Machine-learning estimates, not calculations

1. LaS (100) [Fm-3m]/PbCl2 (100) [Pnma] interface: estimated r²SCAN+rVV10 (remark: this method failed a lab check: work of separation) work of separation 0.82 J/m²
2. LuPd (110) [Pm-3m]/TiSi2 (111) [Fddd] interface: estimated r²SCAN+rVV10 work of separation 2.8 J/m²
3. P6222 NbSi2(10-10) on Pm-3m Sc3InN(100): estimated r²SCAN+rVV10 work of separation 2.85 J/m²
4. Ru5Si3 (010) [Pbam]/Sb (01-15) [R-3m] interface: estimated r²SCAN+rVV10 work of separation 2.25 J/m²
5. Si (100) [Fd-3m]/BaHCl (001) [P4/nmm] interface: estimated r²SCAN+rVV10 work of separation 0.42 J/m²
6. I41/amd HfSiO4(100) on Fm-3m NaBr(110): estimated r²SCAN+rVV10 work of separation 0.93 J/m²
7. CdGeAs2 (100) [I-42d]/Ba3P4 (110) [Fdd2] interface: estimated r²SCAN+rVV10 work of separation 1.01 J/m²
8. RbYS2 (0001) [R-3m]/MgTe2 (110) [Pa-3] interface: estimated r²SCAN+rVV10 work of separation 0.28 J/m²
9. Imm2 SrSi6N8(100) on I4/mmm Ba3In2O6(001): estimated r²SCAN+rVV10 work of separation 1.44 J/m²
10. Fm-3m CrN(100) on P-42m AgIn5Se8(001): estimated r²SCAN+rVV10 work of separation 0.76 J/m²
11. Au (111) [Fm-3m]/GdTaO4 (010) [P2/c] interface: estimated r²SCAN+rVV10 (remark: this method failed a lab check: work of separation) work of separation 0.55 J/m²
12. LaScO3 (100) [Pnma]/LiH (100) [Fm-3m] interface: estimated r²SCAN+rVV10 work of separation 0.62 J/m²